Calculated results with some random noise added

At the approximate HSE06 level, Mg on Ga's site next to a vacancy of Ga in β-Ga2O3 (C2/m) (remark: Mg_Ga–v_Ga(-1) has rearranged away from the named sites; Mg_Ga–v_Ga can rearrange into a lower defect; v_Ga can rearrange into a lower defect) shows an E_bind for Mg_{Ga}′ + V_{Ga}^× ⇌ (Mg_{Ga}-V_{Ga})′ (> 0 is attractive) of 0.05 eV.
According to approximate HSE06, a nearest-neighbor N_{P}–V_{Ga} pair in zinc-blende gallium phosphide (remark: N_P–v_Ga can rearrange into a lower defect; v_Ga can rearrange into a lower defect) has an E_bind for N_{P}^× + V_{Ga}′ ⇌ (N_{P}-V_{Ga})′ (> 0 is attractive) of 0.7 eV.
According to approximate HSE06, a nearest-neighbor Ge_{In}–H_{i} pair in c-indium oxide has an E_bind for Ge_{In}^• + H_{i}^• ⇌ (Ge_{In}-H_{i})^•• (> 0 is attractive) of 0.28 eV.
At the approximate HSE06 level, Al on Hf's site next to Ti on Hf's site in HfO2 (Pca21) shows an E_bind for Al_{Hf}′ + Ti_{Hf}′′ ⇌ (Al_{Hf}-Ti_{Hf})′′′ (> 0 is attractive) of -0.35 eV.
According to approximate HSE06, a nearest-neighbor La_{Zr}–Sr_{Zr} pair in monoclinic zirconia (remark: the host may rearrange around La_Zr–Sr_Zr(0); the host may rearrange around La_Zr(+2); the host may rearrange around Sr_Zr(+2)) has an E_bind for Fermi level at the host's own trapped hole's level (> 0 is attractive) of 0.21 eV.
According to approximate HSE06, a nearest-neighbor F_{i}–O_{i} pair in zinc-blende Si0.5Ge0.5 (F-43m) (chemically ordered alloy) (remark: F_i can rearrange into a lower defect) has an E_bind for neutral pair from neutral constituents (> 0 is attractive) of 0.87 eV.
According to approximate HSE06, a nearest-neighbor F_{O}–V_{Sr} pair in tetragonal strontium titanate (I4/mcm) (remark: sensitive to the host's soft mode; the perfect host can distort, which the reference lacks) has an E_bind for Fermi energy at the conduction band edge (> 0 is attractive) of -0.06 eV.
At the approximate HSE06 level, a nearest-neighbor B_{C}–F_{i} pair in 4H-silicon carbide (P6_3mc) shows an E_bind for B_{C}^× + F_{i}^• ⇌ (B_{C}-F_{i})^• (> 0 is attractive) of 2.05 eV.